Estimates, from a fitted model

# ML-estimated energy gap [eV]; ML-estimated formation enthalpy [eV/atom]; ML-estimated T_m [K]
Ba3Li2Rb2Se8, 1.62 -1.5 1108
Tl3Co2VO6, 1.83 -1.4 1181
Cu0.96In0.7Ga0.3Te2, 1.08 -0.34 1045
Rb0.06K1.94CdAu4S4, 2.49 -0.57 956
Mn2Ba0.9Ca0.1Bi2, 0.06 -0.46 1295
V6P2SO18, 1.61 -2.4 1218
CuAl0.25Ga0.75Se2, 1.86 -0.63 1307
InTe2AgS8, 1.91 -0.17 725
BaBe2V2O8 [#147], 3.23 -2.9 1494
CdTeZn, 1.27 -0.34 944
NdFe2BiO6, 1.87 -2.2 1581
Cd6Se5Br2, 1.98 -0.75 1142
Na0.9K0.1InSnS4, 2.38 -0.8 948
Ge0.76Pt0.24Se, 0.93 -0.38 951
In0.9Zr0.1Sb, 0.30 -0.21 819
Mg0.8Ba0.2Cd2ZnSe4 [#82], 2.38 -0.9 1389
Sn3H7S5N, 2.18 -0.28 538
Rb2IrBr0.15I5.85, 1.47 -0.9 767
B4NiSb2 [#62], 1.03 -0.05 1390
Zn0.01In0.99Te0.01P0.99, 1.40 -0.34 1285
Al0.9Ga0.1As0.7Sb0.3, 1.72 -0.47 1476
La2PNiO6, 3.49 -3.1 2036
LiBiSe2, 0.21 -0.73 1120
SrTl2HgGeS5, 2.27 -0.79 1001
Lu0.98Eu0.02PO4, 8.69 -3.4 1961
SbTe0.85Se0.15Ru, 0.44 -0.34 1502
K2Na3YSe4, 2.93 -1.6 1222
Bi0.05Sb0.95SBr, 2.09 -0.49 658
Ta2Tl3AsSe11 [#9], 1.18 -0.47 880
Gd0.04Ho0.96AgSe2, 1.79 -1.4 1429
Pt0.402S0.268Se2, 1.26 -0.19 768
K9Rb2Ag10As3S15, 2.20 -0.76 948